Properties predicted by machine learning for possibly hypothetical materials (not first-principles results)

ZrNiBi (space group F-43m) by ML-PBEsol+SOC => intrinsic resistivity at 300 K 53 uOhm cm
MgCu2-type PrOs2 by ML-DFT-r2SCAN => intrinsic resistivity at 300 K 97 uOhm cm
Zr5Ir (space group P-62m) by ML-DFT-PBEsol => intrinsic resistivity at 300 K 72 uOhm cm
Ta3Nb2W (space group Imma) by ML-DFT-r2SCAN => intrinsic resistivity at 300 K 15 uOhm cm
Fe5Ge (space group P-3m1) by ML-DFT-PBEsol => intrinsic resistivity at 300 K 24 uOhm cm
Li3Pd2Au9 (space group C2/m) by ML-DFT-r2SCAN => intrinsic resistivity at 300 K 8 uOhm cm
Ni4ZnAl2Ge (space group I4/mmm) by ML-DFT-r2SCAN => intrinsic resistivity at 300 K 10 uOhm cm
La3Ni2 (space group C2/m) by ML-DFT-r2SCAN => intrinsic resistivity at 300 K 138 uOhm cm
GaCu7Si2Rh2 (space group Cmmm) by ML-DFT-r2SCAN => intrinsic resistivity at 300 K 14 uOhm cm
Sc2Ti5B8C3 (space group C2/c) by ML-DFT-r2SCAN => intrinsic resistivity at 300 K 19 uOhm cm
Ir2SiO6 (space group Pnma) by ML-DFT-PBEsol => intrinsic resistivity at 300 K 62 uOhm cm
Ta3RhGa2N (space group Fd-3m) by ML-DFT-r2SCAN => intrinsic resistivity at 300 K 93 uOhm cm
Mg3CuNi2 (space group Fm-3m) by ML-DFT-PBEsol => intrinsic resistivity at 300 K 6 uOhm cm
ScCu2 (space group Imma) by ML-DFT-PBEsol => intrinsic resistivity at 300 K 21 uOhm cm
LaY4Co9NiB9 (space group I-42m) by ML-DFT-r2SCAN => intrinsic resistivity at 300 K 31 uOhm cm
LaAlCoNi14Sb2 (space group R-3) by ML-DFT-r2SCAN => intrinsic resistivity at 300 K 47 uOhm cm
Re2FeSi2 (space group P4/mbm) by ML-DFT-PBEsol => intrinsic resistivity at 300 K 71 uOhm cm
AcRh6As4 (space group P-42m) by ML-DFT-r2SCAN => intrinsic resistivity at 300 K 73 uOhm cm
V3Co4Be7Si (space group Fm-3m) by ML-DFT-PBEsol => intrinsic resistivity at 300 K 59 uOhm cm
Ag5Ga4Sn (space group C2/m) by ML-DFT-r2SCAN => intrinsic resistivity at 300 K 18 uOhm cm
Na3In4Bi4 (space group C2/m) by ML-DFT-PBEsol => intrinsic resistivity at 300 K 114 uOhm cm
Ca2PdSn6 (space group Amm2) by ML-DFT-r2SCAN => intrinsic resistivity at 300 K 33 uOhm cm
dizirconium carbide (space group R-3m) by ML-DFT-PBEsol => intrinsic resistivity at 300 K 25 uOhm cm
ScHf4TaGe4 (space group Pm) by ML-DFT-r2SCAN => intrinsic resistivity at 300 K 46 uOhm cm